Estimates from a network trained on simulations (not first-principles results)

monoclinic BaIr2(Cl2O7)2 (space group C2/c)
functional: ML-r2SCAN+U and HSE06
maximum IR mode intensity: 3790 km/mol

CoSc2S4 (space group Fd-3m)
functional: ML-r2SCAN+U and PBEsol+U
maximum IR mode intensity: 2562 km/mol

rhombohedral AsS (space group R-3m)
functional: ML-r2SCAN+rVV10 and r2SCAN
maximum IR mode intensity: 241 km/mol

Ba2BiCoO5 (space group P21)
functional: ML-r2SCAN+U and HSE06
maximum IR mode intensity: 923 km/mol